crystal  symmetry  system  method  surface formation energy [J/m^2]
Sb3AsO6  R-3m  (01-111) surface  ML-r²SCAN+rVV10  0.2